Neural-network predictions for real and hypothetical materials

ML-r2SCAN+rVV10 run on ThNBr (space group P4/nmm) finished: predicted SOC-corrected band gap = 2.79 eV
ML-HSE06 run on C10H12IN3O (space group P-1) finished: predicted SOC-corrected band gap = 3.22 eV
ML-r2SCAN+rVV10 run on Ca2EuI6 (space group C2/m) finished: predicted SOC-corrected band gap = 0.91 eV
ML-r2SCAN+rVV10 run on P21H27SeS2I3Br3 (space group P-1) finished: predicted SOC-corrected band gap = 2.33 eV
ML-r2SCAN run on orthorhombic Au3CoAl4 (space group Pmm2) finished: predicted SOC-corrected band gap = 0.00 eV
ML-r2SCAN run on HfSc3 (space group Pmmn) finished: predicted SOC-corrected band gap = 0.00 eV
ML-r2SCAN+rVV10 run on RbYMgO2F2 (space group P21/m) finished: predicted SOC-corrected band gap = 4.53 eV
ML-r2SCAN+rVV10 run on KInI2Cl2 (space group P4/mmm) finished: predicted SOC-corrected band gap = 1.73 eV
ML-HSE06 run on orthorhombic MgKRbH4 (space group Cmcm) finished: predicted SOC-corrected band gap = 4.28 eV
ML-HSE06 run on monoclinic TiAs2Te6 (space group C2/m) finished: predicted SOC-corrected band gap = 0.00 eV
ML-r2SCAN run on hexagonal AuScCaB3 (space group P-6m2) finished: predicted SOC-corrected band gap = 0.01 eV
ML-HSE06 run on rhombohedral TlAl3Bi4O12 (space group R32) finished: predicted SOC-corrected band gap = 3.00 eV